compound; symmetry; theory; modulus of elasticity in shear [GPa]
ScZrCr2Zn4; Amm2; ML-DFT-r2SCAN; 49
BaPb4Zr5O15; Cm; ML-DFT-r2SCAN; 64